Estimates, from a fitted model

Columns: ML-estimated band gap [electron-volts]; ML-estimated Youngs modulus [GPa]; ML-estimated bulk modulus [GPa]; ML-estimated static dielectric constant
KAs2BiS6 [P21] | 1.8 29.5 21.8 23.0
Ca2MgW0.85Mo0.15O6 | 3.3 201 144 18.7
CuAsPtSe2 | 0.57 96 104 20.1
EuCd0.2Mn0.8GeSe4 | 2.0 44.9 39.2 12.2
Ba2V6O17 (barium vanadium oxide) | 2.0 73 61 15.2
CsAl(GeS3)2 | 3.3 36.2 23.4 8.5
Ba2YGaO5 (barium yttrium gallium oxide) | 4.8 128 101 15.8
P2S3 | 3.1 27.0 13.7 7.4
Sc2Se3 (scandium selenide) | 1.5 82 56 20.0
KEuGeSe4 | 1.4 29.3 24.3 10.7
Ba2NaScO4 | 4.5 109 85 19.3
CuMg2(PO4)2 | 3.3 124 78 6.3
Cs2Mn(PSe3)2 | 2.2 21.5 17.7 8.5
YSb0.75Nb0.25O4 | 4.0 180 157 15.4
Fe2PN3 | 1.5 316 202 16.9
Al0.95Mn0.05N (aluminum manganese nitride) | 5.1 306 208 9.7